Ga2MoO6 in P42/mnm by ML-r2SCAN → low-frequency dielectric constant 49.7
NaErS2 in R-3m, magnesium on the sodium site (MgNa) by ML-HSE06 (remark: further charges may be stable; 4f levels left out) → trap level E_t − E_v (+/0) 3.22 eV
Sn-doped Rh at 600 K by ML-r2SCAN → intergranular segregation free energy -0.54 eV
TcFeS2 in Ibam by ML-r2SCAN → E_form -0.49 eV/atom
Cu5Te2RhS6O2 in C2 by ML-r2SCAN → E_form -0.38 eV/atom
GaN channel with an amorphous Hf0.9Mg0.1O1.38N0.35 dielectric by ML-r²SCAN with hybrid band edges (remark: a learned potential made the glass; this method failed a lab check) → electron injection barrier 1.34 eV
Fm-3m ThN(100) on P63/mmc Mg3BN3(10-10) by ML-r²SCAN+rVV10 with HSE06 band edges (remark: this method failed a lab check) → Schottky barrier to the conduction band 0.21 eV
Fe(110)/TiSi(001) by ML-r²SCAN+rVV10 (remark: this method failed a lab check) → reversible work per unit area to separate the interface into two free surfaces 3.73 J m⁻²
Nb0.52Si0.35Ca0.13O2.13 glass by ML-r²SCAN+rVV10 (remark: a learned potential made the glass) → elastic modulus 63 GPa
amorphous SiO2/HfO2 with a mixed-oxide dipole layer (75% Ac, 25% Ca) by ML-r2SCAN (remark: a learned potential made the glass; this method failed a lab check; the HfO2 is largely crystalline) → gate threshold voltage shift -0.688 V
LiSmSe2 in R-3m, fluorine on the selenium site (FSe) by ML-HSE06 (remark: further charges may be stable; 4f levels left out) → trap level E_t − E_v (+/0) 2.27 eV
CaGe2S4 in P1 by ML-r²SCAN+rVV10 → average LTC at 300 K excluding isotope scattering, from r2SCAN Boltzmann transport calculations 1.09 W/(m K)
CaZnSi in P63/mmc, neutral Ca vacancy, Ca-rich by ML-r2SCAN → energy of formation 2.96 eV
Zn2HF3 in P-3m1 by ML-r²SCAN+U → bulk modulus 75 GPa
Ti3Cu4 on BeTe(001) by ML-r²SCAN with HSE06 band edges (remark: this method failed a lab check) → Schottky barrier to the conduction band 1.58 eV
c-BN(110) contacted by ZrIr3 by ML-r²SCAN with HSE06 band edges (remark: this method failed a lab check) → Schottky barrier to the conduction band 3.03 eV
Sr2MnWO6 in Fm-3m by ML-r²SCAN+U, with HSE06's ε∞ → low-frequency dielectric constant 35.5
Mn3Pb in P63/mmc, (10-10)-oriented surface by ML-r2SCAN → DFT-r2SCAN CO adsorption energy -1.66 eV
Ni2HfO4 in Fd-3m, (100)-oriented surface by an ML model of the study of adsorption in HSE06+D4 (starting from r²SCAN's structures) → E_ads(H) from HSE06+D4 -0.44 eV
c-BN(001) contacted by YRh5 by ML-r2SCAN → interface energy 2.95 J m⁻²
Te0.66As0.21Sb0.13 glass by an ML model of a learned potential → mass density (ρ) 5.76 g/cc
AlV3O9 in C2/c, Fe on Al's site, in the growth that favours it most by ML-r²SCAN with HSE06 band edges (remark: further charges may be stable) → formation energy (E_F = E_g/2) 0.36 eV
BaLa2ZnO5 in I4/mcm, K on Ba's site by ML-r²SCAN with HSE06 band edges (remark: further charges may be stable) → trap level E_t − E_v (0/-) 0.51 eV
Ba3Ca10Ce2Al4O24 in I-4 by ML-r2SCAN (remark: without LO-TO splitting) → highest phonon wavenumber at q = 0 (without LO–TO splitting) 792 cm^-1
YVO4 in I41/a, Nb on V's site, in the growth that favours it most by ML-r²SCAN with HSE06 band edges (remark: further charges may be stable) → formation energy (E_F = E_g/2) 0.77 eV
Cu2CdGeTe2S2 in C2, titanium on the cadmium site (TiCd) by ML-DD-RSH-CAM (remark: further charges may be stable) → trap level E_t − E_v (+/0) 0.77 eV
diamond(001) contacted by YPt3 by ML-r²SCAN with HSE06 band edges (remark: this method failed a lab check) → Schottky barrier to the conduction band 4.40 eV
KNaSi2 in I41/acd by ML-r2SCAN → bulk modulus 20.8 GPa
Al0.1875Ga0.8125As0.75Sb0.25/InxAl1−xP (x = 0.625) heterojunction, pseudomorphic on GaAs(001) by ML-HSE06 with spin–orbit coupling (remark: this method failed a lab check) → electron barrier from Al0.1875Ga0.8125As0.75Sb0.25 into In0.625Al0.375P 0.07 eV
Pnnm PtGe2(110) on P42/nmc ZrO2(101) by ML-r²SCAN+rVV10 with HSE06 band edges (remark: this method failed a lab check) → Schottky barrier to the conduction band 1.61 eV
Zr0.63Bi0.37O1.81 glass by ML-r²SCAN+rVV10 (remark: a learned potential made the glass) → E_form -2.88 eV/atom
Be3Ge2SiAs6 in Fdd2 by ML-r²SCAN and r²SCAN+rVV10 → high-frequency dielectric constant 10.7